# Neural-network predictions for real and hypothetical materials (not simulated directly)

## CoTa2Mg3P6O27 [P-1, #2]
ML-r2SCAN+U results
minimum lattice thermal conductivity κ_min: 1.25 W m⁻¹ K⁻¹

## RuIn9Sc3Hf [Cm, #8]
ML-r2SCAN results
remark: probably metallic, and in good metals electrons carry most of the heat
minimum lattice thermal conductivity κ_min: 0.576 W m⁻¹ K⁻¹

## ZnP2 [Pna21, #33]
ML-r2SCAN results
minimum lattice thermal conductivity κ_min: 1.03 W m⁻¹ K⁻¹

## Pd2ZnAg2 [P4/mbm]
ML-r2SCAN results
remark: probably metallic, and in good metals electrons carry most of the heat
minimum lattice thermal conductivity κ_min: 0.721 W m⁻¹ K⁻¹

## IrRuPtGe [F-43m, #216]
ML-r2SCAN results
remark: probably metallic, and in good metals electrons carry most of the heat
minimum lattice thermal conductivity κ_min: 0.86 W m⁻¹ K⁻¹

## Ru5MnTi2B2 [P4/mbm, #127]
ML-r2SCAN results
remark: probably metallic, and in good metals electrons carry most of the heat
minimum lattice thermal conductivity κ_min: 1.54 W m⁻¹ K⁻¹

## AuCa2Ba4 [C2/m, #12]
ML-r2SCAN results
remark: probably metallic, and in good metals electrons carry most of the heat
minimum lattice thermal conductivity κ_min: 0.207 W m⁻¹ K⁻¹

## CaCoRuSi2 [I-4m2]
ML-r2SCAN results
remark: probably metallic, and in good metals electrons carry most of the heat
minimum lattice thermal conductivity κ_min: 1.24 W m⁻¹ K⁻¹

## Pt6MgSb [P4/mmm, #123]
ML-r2SCAN results
remark: probably metallic, and in good metals electrons carry most of the heat
minimum lattice thermal conductivity κ_min: 0.719 W m⁻¹ K⁻¹

## Nb10Zr2Mg3O20 [Pm, #6]
ML-r2SCAN results
minimum lattice thermal conductivity κ_min: 1.58 W m⁻¹ K⁻¹

## Ti3O4Cl [Cmcm, #63]
ML-r2SCAN+U results
minimum lattice thermal conductivity κ_min: 1.45 W m⁻¹ K⁻¹

## CdZn6Te3O4 [C2/c, #15]
ML-r2SCAN results
minimum lattice thermal conductivity κ_min: 0.637 W m⁻¹ K⁻¹

## Bi2Mn2BaO6 [C2/m, #12]
ML-r2SCAN results
minimum lattice thermal conductivity κ_min: 0.562 W m⁻¹ K⁻¹

## AlPtHf6 [P4/mmm, #123]
ML-r2SCAN results
remark: probably metallic, and in good metals electrons carry most of the heat
minimum lattice thermal conductivity κ_min: 0.580 W m⁻¹ K⁻¹

## YPd3Be2 [P6/mmm]
ML-r2SCAN results
remark: probably metallic, and in good metals electrons carry most of the heat
minimum lattice thermal conductivity κ_min: 1.07 W m⁻¹ K⁻¹

## CuNiCa2Sb2 [P-6m2, #187]
ML-r2SCAN results
remark: probably metallic, and in good metals electrons carry most of the heat
minimum lattice thermal conductivity κ_min: 0.639 W m⁻¹ K⁻¹